Estimates, from a fitted model

# ML-estimated highest zone-centre phonon frequency [cm⁻¹]; ML-estimated bulk modulus [GPa]
Pt2InSbO6 is 726 202
dysprosium scandium iron oxide DySc$_4$Fe$_3$O$_{12}$ is 700 188
strontium iridium rhodium oxide SrIr$_{0.17}$Rh$_{0.83}$O$_3$ [Cmcm] is 679 157
Sn2H2O3 is 2107 19.5
K$_2$Co$_2$Sb$_3$As is 291 36.1
K$_2$Cu(WO$_4$)$_2$ is 981 54
MgNb$_2$SiO$_8$ is 1026 164
Bi(ClO$_3$)$_3$ [P6$_3$] is 1112 24.2